Ge0.03125Si0.96875/Si interface, pseudomorphic on Si0.5Ge0.5(001); ML-HSE06+SOC (remark: this method failed a lab check); CBO (Si relative to Si0.96875Ge0.03125): -0.02 eV
In0.6875Ga0.3125As0.1875P0.8125/GaSb0.6875As0.3125 interface, pseudomorphic on In0.0625Ga0.9375As(001); ML-HSE06+SOC (remark: this method failed a lab check); CBO (GaAs0.3125Sb0.6875 relative to In0.6875Ga0.3125As0.1875P0.8125): 0.31 eV
Ga0.375Al0.625Sb/Zn0.1875Cd0.8125Se0.75Te0.25 interface, pseudomorphic on In0.1875Ga0.8125Sb(001); ML-HSE06+SOC (remark: this method failed a lab check); CBO (Zn0.1875Cd0.8125Se0.75Te0.25 relative to Al0.625Ga0.375Sb): -0.98 eV
Al0.8125In0.1875N/In0.125Al0.375Ga0.5N interface, pseudomorphic on Al0.5Ga0.5N(0001); ML-HSE06+SOC (remark: this method failed a lab check); CBO (In0.125Al0.375Ga0.5N relative to In0.1875Al0.8125N): -0.27 eV
Al0.75In0.25N/In0.25Al0.3125Ga0.4375N interface, pseudomorphic on Al0.1875Ga0.8125N(0001); ML-HSE06+SOC (remark: this method failed a lab check); CBO (In0.25Al0.3125Ga0.4375N relative to In0.25Al0.75N): -0.38 eV
InAs/Zn0.375Hg0.625Se interface, pseudomorphic on InP(001); ML-HSE06+SOC (remark: this method failed a lab check); CBO (Hg0.625Zn0.375Se relative to InAs): -0.28 eV
Al0.375Ga0.625P0.4375Sb0.5625/Al0.0625Ga0.9375As on InP(001); ML-HSE06+SOC (remark: this method failed a lab check); CBO (Al0.0625Ga0.9375As relative to Al0.375Ga0.625P0.4375Sb0.5625): -0.57 eV
In0.4375Al0.3125Ga0.25As0.4375P0.5625/InP interface, pseudomorphic on GaAs0.5P0.5(001); ML-HSE06+SOC (remark: this method failed a lab check); CBO (InP relative to In0.4375Al0.3125Ga0.25As0.4375P0.5625): -0.37 eV
Si0.9375Ge0.03125Sn0.03125/Ge0.84375Si0.15625 interface, pseudomorphic on Ge(001); ML-HSE06+SOC (remark: this method failed a lab check); CBO (Si0.15625Ge0.84375 relative to Si0.9375Ge0.03125Sn0.03125): 0.70 eV
Ge/Ge0.34375Si0.65625 interface, pseudomorphic on GaAs(110); ML-HSE06+SOC (remark: this method failed a lab check); CBO (Si0.65625Ge0.34375 relative to Ge): -0.24 eV
GaAs/Ge0.96875Si0.03125 interface, pseudomorphic on Si(001); ML-HSE06+SOC (remark: this method failed a lab check); CBO (Si0.03125Ge0.96875 relative to GaAs): 0.00 eV
Ga0.9375In0.0625N/Ga0.75Al0.25N interface, pseudomorphic on ZnO(0001); ML-HSE06+SOC (remark: this method failed a lab check); CBO (Al0.25Ga0.75N relative to In0.0625Ga0.9375N): 0.42 eV
Ga0.6875Al0.3125As/Al0.625Ga0.375As0.75P0.25 interface, pseudomorphic on GaSb(001); ML-HSE06+SOC (remark: this method failed a lab check); CBO (Al0.625Ga0.375As0.75P0.25 relative to Al0.3125Ga0.6875As): 0.19 eV
GaSb/InP0.5625As0.4375 interface, pseudomorphic on InP(001); ML-HSE06+SOC (remark: this method failed a lab check); CBO (InAs0.4375P0.5625 relative to GaSb): -0.75 eV
In0.625Al0.0625Ga0.3125As/Al0.875In0.125As interface, pseudomorphic on GaAs(001); ML-HSE06+SOC (remark: this method failed a lab check); CBO (In0.125Al0.875As relative to In0.625Al0.0625Ga0.3125As): 0.59 eV
In0.0625Al0.9375Sb/In0.875Al0.125As0.5Sb0.5 on InAs(110); ML-HSE06+SOC (remark: this method failed a lab check); CBO (In0.875Al0.125As0.5Sb0.5 relative to In0.0625Al0.9375Sb): -0.81 eV
In0.25Ga0.75As0.75Sb0.25/GaSb0.625As0.375 interface, pseudomorphic on InP(001); ML-HSE06+SOC (remark: this method failed a lab check); CBO (GaAs0.375Sb0.625 relative to In0.25Ga0.75As0.75Sb0.25): 0.37 eV
Ga0.25In0.75As/Al0.25Ga0.75As0.0625Sb0.9375 interface, pseudomorphic on InP(110); ML-HSE06+SOC (remark: this method failed a lab check); CBO (Al0.25Ga0.75As0.0625Sb0.9375 relative to In0.75Ga0.25As): 0.84 eV
In0.3125Ga0.6875Sb/In0.625Al0.125Ga0.25As on GaSb(001); ML-HSE06+SOC (remark: this method failed a lab check); CBO (In0.625Al0.125Ga0.25As relative to In0.3125Ga0.6875Sb): -0.61 eV
ZnO/Ga0.875Al0.125N interface, pseudomorphic on GaN(0001); ML-HSE06+SOC (remark: this method failed a lab check); CBO (Al0.125Ga0.875N relative to ZnO): 0.51 eV
MgSe/GaSb on In0.25Al0.75As(001); ML-HSE06+SOC (remark: this method failed a lab check); CBO (GaSb relative to MgSe): -0.13 eV
AlAs0.6875P0.3125/AlAs0.625P0.375 on Al0.6875Ga0.3125As(001); ML-HSE06+SOC (remark: this method failed a lab check); CBO (AlAs0.625P0.375 relative to AlAs0.6875P0.3125): -0.03 eV
Sn0.0625Ge0.9375/Ga0.6875Al0.3125As interface, pseudomorphic on GaAs(001); ML-HSE06+SOC (remark: this method failed a lab check); CBO (Al0.3125Ga0.6875As relative to Ge0.9375Sn0.0625): 0.26 eV
Ge0.3125Si0.6875/Sn0.0625Si0.9375 interface, pseudomorphic on Si0.375Ge0.625(001); ML-HSE06+SOC (remark: this method failed a lab check); CBO (Si0.9375Sn0.0625 relative to Si0.6875Ge0.3125): -0.12 eV